Machine-learning estimates for possibly hypothetical materials.

compound & symmetry & system & theory & remark & result \\
\hline
Co$_2$Hf$_3$InPtZn$_5$ & Fdd2 & - & ML-r²SCAN & - & energy of formation -0.36 eV per atom \\
ScNbO4 & P2/c & Eu on Sc's site & ML-HSE & further charges may be stable & transition level above valence band (+1/0) 0.97 eV \\
SrCoGa3 & Pm-3m & - & ML-r²SCAN & - & plasma frequency 2.01 eV \\
PtTe$_2$ monolayer on a VS$_2$ electrode & - & - & ML-r2SCAN+rVV10 & - & unrelaxed work of separation 0.34 J/m² \\
C$_2$GaSZr$_4$ & P$\bar{6}$m2 & - & ML-r²SCAN & - & plasma frequency 3.28 eV \\
amorphous aluminum hafnium lutetium silicon oxide (Hf/(Al+Hf+Lu+Si) = 0.28, Lu/(Al+Hf+Lu+Si) = 0.22, Si/(Al+Hf+Lu+Si) = 0.11) & - & - & ML-r²SCAN & a learned potential made the glass & static dielectric constant 12.0 \\
Al$_2$O$_3$ with a NbTc overlayer, interfacial oxygen 2 nm⁻² & - & - & ML-r²SCAN & a learned potential made the glass & unrelaxed work of separation 2.47 J/m² \\
GaSi$_2$ & Pnma & (010)-oriented surface & ML-r2SCAN+rVV10 & - & work function 4.71 eV \\
BeTe$_2$Zn & Pna2$_1$ & (010)-oriented surface & ML-r²SCAN & - & ionization potential 5.50 eV \\
rhombohedral RbErS$_2$(0001) covered by PbFCl-type NdOCl(001) & - & - & ML-r2SCAN+rVV10 with HSE06 band edges & 4f levels left out & valence offset (film less substrate) -5.20 eV \\
reznitskyite (CaFMgO$_4$V) & - & - & ML-HSE & - & predicted band gap 5.53 eV \\
amorphous AlSiON (31 at.% Al, 12.7 at.% Si, 25.4 at.% O and 31 at.% N) & - & - & ML-r2SCAN with HSE06's shift & a learned potential made the glass; this method failed a lab check & predicted Tauc gap 4.62 eV \\
CoMnF6 & P-1 & (001) surface & ML-r2SCAN+U & - & surface energy 0.49 J/m² \\
SbTe2 & P63/mmc & Te and Sb on each other's sites, charge: 0 & ML-r2SCAN+rVV10 & - & energy to exchange two nearby atoms 0.74 eV \\
L10 MnPt(110) on top of rock-salt CdO(100) & - & - & ML-r2SCAN+rVV10 with HSE06 band edges & this method failed a lab check & electron barrier -1.01 eV \\
SrScO3 & P-1 & - & ML-HSE & - & predicted band gap 4.92 eV \\